Learned estimates of DFT results for real and hypothetical materials (not first-principles results)

ML-r2SCAN with HSE06 band edges run on GaAlP2 (space group I-42d), P on Ga's site (remark: further charges may be stable) finished: transition level above valence band (+1/0) = 1.41 eV
ML-r2SCAN+rVV10 run on In7CeK7TeCl29 (space group P-1) finished: hole mass = 48 m_e
ML-r2SCAN run on AlScMgSe4 (space group P4_122) finished: static permittivity = 12.7
ML-r2SCAN+rVV10 run on film of α2-Ti3Al(20-21) on cubic SrF2(111) (remark: this method failed a lab check) finished: work of separation = 0.89 J/m²
ML-RPBE run on PdCu2O3 (space group C2/c), (111) face finished: adsorption energy of H by RPBE = -1.04 eV
ML-HSE06 run on amorphous Y-Ge-Mg-O (cation ratio Y:Ge:Mg = 85:12:3) (remark: a learned potential made the glass) finished: predicted gap with tail states = 4.78 eV
ML-r2SCAN+rVV10 with HSE06 band edges run on hexagonal MoS2(0001) covered by orthorhombic SrGd2O4(100) (remark: 4f levels left out) finished: valence offset (film less substrate) = 0.22 eV
ML-r2SCAN run on SnMg2GeP4 (space group I-4) finished: mean lattice thermal conductivity with one isotope of each element at 300 K by the Boltzmann equation in r2SCAN = 19.8 W/(m K)
ML-r2SCAN run on Cu2Cr4Mg5Ba2Se16 (space group P2_1) (remark: without LO-TO splitting) finished: top optical phonon = 331 cm⁻¹
ML-r2SCAN run on TiZnCs2S4 (space group Fddd), (012) face finished: surface energy = 0.15 J/m²
ML-r2SCAN+rVV10 with HSE06 band edges run on tetragonal TaO2(100) contact on rock-salt NiO(100) (remark: this method failed a lab check) finished: electron barrier = 2.16 eV
ML-r2SCAN+rVV10 with HSE06 band edges run on Au(001) bonded to monoclinic tungsten trioxide-structured WO3(010) finished: electron barrier = 0.17 eV
ML-r2SCAN run on Ni with Si in solid solution (550 K) finished: free energy of segregation to grain boundaries = -0.41 eV
ML-r2SCAN run on Ca2ZnB15Rh24Au4 (space group P-1) finished: plasma frequency = 2.68 eV
ML-r2SCAN with HSE06 band edges run on Zr8O15H2 (space group Pmm2), Fe dopant on a H site (remark: further charges may be stable) finished: transition level above valence band (+1/0) = 2.11 eV
ML-HSE06 + SOC run on Si0.53125Ge0.46875/Si0.125Ge0.75Sn0.125 grown on GaAs(001) (remark: this method failed a lab check) finished: electron barrier from the first layer into the second = 0.28 eV
ML-HSE06 run on RhPtSbO6 (space group P-31c), (10-10) face, from the bulk band edges finished: ionization potential = 6.84 eV
ML-RPBE run on Au17Rh3Fe2Ca12 (space group P-31m), (2-1-12) face finished: adsorption energy of H by RPBE = -0.39 eV
ML-r2SCAN run on Rb2Al6FeH15 (space group Fdd2) (remark: without LO-TO splitting) finished: top optical phonon = 2001 cm⁻¹
an ML model of a dielectric-dependent hybrid + SOC run on CaSnO3/PbHf0.5Ti0.5O3 grown on NdScO3(001) (remark: this method failed a lab check) finished: hole barrier from the first layer into the second = -1.70 eV
ML-r2SCAN+rVV10 run on film of trigonal MgI2(0001) on orthorhombic Ge2ON2(110) (remark: this method failed a lab check) finished: work of separation = 0.24 J/m²
ML-r2SCAN+rVV10 with HSE06 band edges run on cubic MgAu(100) contact on monoclinic Ga2O3(100) (remark: this method failed a lab check) finished: electron barrier = -0.08 eV
ML-r2SCAN+rVV10 run on PaNaAs2 (space group R-3m), (0001) face finished: ionization potential = 2.91 eV
ML-r2SCAN+rVV10 run on P41212 MgAs4(101) on P-1 In4Sn3O12(001) (remark: this method failed a lab check) finished: work of separation = 1.28 J/m²
ML-r2SCAN+rVV10 run on film of C15 HfMo2(110) on cubic Fe(100) (remark: this method failed a lab check) finished: work of separation = 4.54 J/m²
ML-r2SCAN+rVV10 with HSE06 band edges run on CuZn(110) bonded to fluorite-structured SrF2(111) finished: electron barrier = 3.59 eV
ML-HSE06 run on LaNb7O19 (space group P321), (10-10) surface, from the bulk band edges finished: ionization potential = 7.81 eV
ML-r2SCAN+rVV10 with HSE06 band edges run on Fe(110) bonded to ilmenite-structured MgTiO3(0001) finished: electron barrier = 1.05 eV
ML-r2SCAN run on Hf5Ta2Nb2C6 (space group R-3m) finished: resistivity at 300 K = 25.3 μΩ cm
ML-r2SCAN run on Ca3MgO4 (space group R-3m) finished: predicted band gap = 4.50 eV
ML-r2SCAN+rVV10, quasi-harmonic to first order run on WAl4Y6O18 (space group P-43m) finished: mean linear thermal expansion at 300 K by r2SCAN = 7.1 10⁻⁶/K
ML-r2SCAN run on ZnAu7P2 (space group I4/mmm) finished: plasma frequency = 5.44 eV